Surrogate-model predictions

compound & symmetry & case & functional & remark & result \\
\hline
alpha-SnO & P4/nmm & nearest-neighbour pair of Sr occupying one Sn site and one Be atom in place of a host Sn atom & estimated HSE06 & - & binding energy (positive if they attract) (between neutral defects) 0.45 eV \\
wurtzite AlN & - & 1NN complex of substitutional As on the N site with a single Ca atom replacing Al & surrogate HSE06 & - & binding energy of the pair in charge state 0 0.82 eV \\
SiC & - & Nb_Si–V_Si complex carrying total charge +1, 4H & ML-r2SCAN & - & migration barrier 5.68 eV \\
HfZrO4 & Pc & complex of Zn on the Hf site and a vacant Zr site, an ordered alloy & estimated HSE06 & shallow levels aren't counted & transition level above valence band (-3/-4) 2.13 eV \\
β-Ga2O3 & C2/m & Cd_Ga substitution next to an extra, interstitial Mn atom & estimated HSE06 & - & binding energy for Cd_Ga(-1) + Mn_i(+2) → Cd_Ga–Mn_i(+1) 1.08 eV \\
2H-WS2 & - & nearest-neighbor pair of a lithium interstitial and a tin atom occupying a tungsten site & estimated HSE06 & shallow levels aren't counted & energy of the 0/-1 transition above the valence band top 0.06 eV \\
o-HfO2 & Pca21 & I on O's site next to Ta on Hf's site & surrogate HSE06 & shallow levels aren't counted & transition level below conduction band (-4/-5) 0.23 eV \\
θ-Al2O3 & C2/m & Li on Al's site next to interstitial Al & ML-HSE06 & shallow levels aren't counted & ε(+2/+1) referenced to the valence band edge 0.88 eV \\
diamond cubic Si & Fd-3m & complex of the Si vacancy and an extra, interstitial Mn atom & ML-HSE06 & - & reaction energy gain for v_Si(-1) + Mn_i(0) → v_Si–Mn_i(-1) 2.93 eV \\
zinc-blende GaSb & - & O at an interstitial site and the Mn_i defect on neighbouring sites & ML-estimated HSE06 & shallow levels aren't counted & +2/+1 thermodynamic level below the CBM 0.74 eV \\
Si2N2O & Cmc21 & nearest-neighbor pair of Ta on the Si site and Na replacing a Si atom & ML-estimated HSE06 & shallow levels aren't counted & -3/-4 thermodynamic level (from VBM) 6.28 eV \\
wurtzite GaN & - & Ru on interstitial sites, q = 0 & ML-predicted r2SCAN & - & activation energy for migration 1.36 eV \\